Surrogate-model predictions

surrogate DFT-HSE06 gives the (Sc_{Hf} + Te_{O}) complex in monoclinic hafnium oxide a pairing energy ((Sc_{Hf}-Te_{O})³⁻ formed from Sc_{Hf}⁻ + Te_{O}²⁻, > 0 is attractive) of 0.23 eV.